Estimates for ideal, clean interfaces

At the ML-estimated r2SCAN+rVV10 level, the W (110) (Im$\bar{3}$m)/MgH$_2$ (100) (P4$_2$/mnm) interface (remark: this method failed a lab check: work of separation) shows a work of interfacial separation of 2.42 J/m2. According to ML-estimated r2SCAN+rVV10, the NbP (001) (I4$_1$md)/CoSi$_2$ (111) (Fm$\bar{3}$m) interface has a work of interfacial separation of 4.29 J/m2. According to ML-estimated r2SCAN+rVV10, the Zr$_3$Te (100) (I$\bar{4}$)/HfN (100) (Fm$\bar{3}$m) interface has a work of interfacial separation of 2.19 J/m2. At the ML-estimated r2SCAN+rVV10 level, the Pt (111) (Fm$\bar{3}$m)/Cr$_3$Si (100) (Pm$\bar{3}$n) interface shows a work of interfacial separation of 4.92 J/m2. At the ML-estimated r2SCAN+rVV10 level, the Zr$_2$Ni (101) (I4/mcm)/Ti$_6$O (0001) (P$\bar{3}$1c) interface shows a work of interfacial separation of 3.8 J/m2. At the ML-estimated r2SCAN+rVV10 level, R-3m Ti8C5(01-15) on Pnma SnS(100) (remark: this method failed a lab check: work of separation) shows a work of interfacial separation of 2.03 J/m2. At the ML-estimated r2SCAN+rVV10 level, the NbC (100) (Fm$\bar{3}$m)/YScO$_3$ (001) (Pnma) interface (remark: this method failed a lab check: work of separation) shows a work of interfacial separation of 1.87 J/m2. According to ML-estimated r2SCAN+rVV10, the Pd$_3$B (010) (Pnma)/Rb$_2$S (111) (Fm$\bar{3}$m) interface (remark: this method failed a lab check: work of separation) has a work of interfacial separation of 1.05 J/m2. At the ML-estimated r2SCAN+rVV10 level, the Ba$_3$As$_2$O$_8$ (0001) (R$\bar{3}$m)/NiPS$_3$ (001) (C2/m) interface shows a work of interfacial separation of 0.37 J/m2. At the ML-estimated r2SCAN+rVV10 level, the BeF$_2$ (10$\bar{1}$0) (P3$_1$21)/ZnTiO$_3$ (0001) (R$\bar{3}$) interface shows a work of interfacial separation of 1.05 J/m2. At the ML-estimated r2SCAN+rVV10 level, the Nd (0001) (P6$_3$/mmc)/KLaTe$_2$ (0001) (R$\bar{3}$m) interface (remark: this method failed a lab check: work of separation) shows a work of interfacial separation of 0.19 J/m2. At the ML-estimated r2SCAN+rVV10 level, the SrMg (111) (Pm$\bar{3}$m)/TiC (100) (Fm$\bar{3}$m) interface shows a work of interfacial separation of 1.65 J/m2.